Crystal & Symmetry & Method & Negative of the ratio of the real to the imaginary part of the permittivity at 633 nm \\
\hline
Os3TcFe3Al & P6_3mc & ML-r2SCAN+rVV10 & 0.03 \\
Ga2CoNiLa & P4/nmm & ML-r²SCAN & 0.29 \\
ScRhAu4 & P-6m2 & ML-r²SCAN & 0.15 \\
InSc2Y & P4/mmm & ML-r²SCAN & 0.41 \\
Rh2Pd21Ag7Ga9 & C2/m & ML-r2SCAN+rVV10 & 0.42 \\
Ga2PtMoCa & I-4m2 & ML-r²SCAN & 0.07 \\
Hf3IrAl2N & Fd-3m & ML-r²SCAN & 0.07 \\
CuNiSe3 & C2/m & ML-r²SCAN & 0.36 \\